a film of Ta4S5 (100) [P42/nmc] on trigonal lanthanum oxide (01-11) was studied in ML-r²SCAN+rVV10 with HSE06 band edges (remark: this method failed a lab check), where its electron barrier equals 1.98 eV.